Estimated by a model fitted to DFT

3C-SiC (F-43m), Cl on C's site next to Ga on C's site by ML-estimated DFT-HSE06 (remark: shallow levels aren't counted) => double donor level (2+/+) above Ev 1.79 eV
cubic Sc2O3 (Ia-3), Sb on Sc's site next to interstitial Mn by surrogate DFT-HSE06 (remark: shallow levels aren't counted) => transition level (4+/3+) below Ec 3.62 eV
2H-tungsten disulfide, defect pair of Hf substituting for W and Te substituting for S by surrogate DFT-HSE06 (remark: shallow levels aren't counted) => double acceptor level (-/2-) below Ec 0.87 eV
orthorhombic yttrium fluoride (Pnma), diffusion of interstitial Co, +2 charge state by ML-DFT-HSE06 => migration barrier 1.68 eV
θ-aluminum oxide (C2/m), vacancy-assisted diffusion of substitutional P on O sites, neutral by surrogate DFT-r2SCAN => migration barrier 3.56 eV
aluminum nitride (AlN), defect pair of interstitial H and the N self-interstitial by surrogate DFT-HSE06 (remark: shallow levels aren't counted) => transition level (2-/4-) above Ev 5.58 eV
2H-tungsten diselenide, defect pair of C substituting for Se and Ga substituting for W by estimated DFT-HSE06 => binding energy (C_Se[0] + Ga_W[-] → (C_Se–Ga_W)[-], positive = bound) 0.27 eV
monoclinic gallium(III) oxide, defect pair of Sn substituting for Ga and Y substituting for Ga by surrogate DFT-HSE06 => binding energy (neutral defects, positive = bound) -0.03 eV
tetragonal STO, defect pair of Mo substituting for Sr and Y substituting for Sr by ML-DFT-HSE06 (remark: shallow levels aren't counted) => transition level (4+/3+) below Ec 1.82 eV
α-quartz silica, defect pair of Be substituting for Si and N substituting for O by ML-predicted DFT-HSE06 => binding energy (neutral defects, positive = bound) 2.83 eV
C (Fd-3m), Mn on C's site next to Y on C's site by estimated DFT-HSE06 (remark: shallow levels aren't counted) => acceptor level (0/-) above Ev 4.13 eV
zirconium silicate (ZrSiO4) (I4_1/amd), defect pair of Cd substituting for Si and interstitial K by ML-predicted DFT-HSE06 => binding energy (Cd_Si[2-] + K_i[-] → (Cd_Si–K_i)[3-], positive = bound) 0.05 eV